Surrogate-model predictions

formula	functional	work of separation [J/m²]
P-421m AgYTe2(100) on P-4m2 AlInAs2(112) [zincblende (110)]	ML-r²SCAN+rVV10	0.4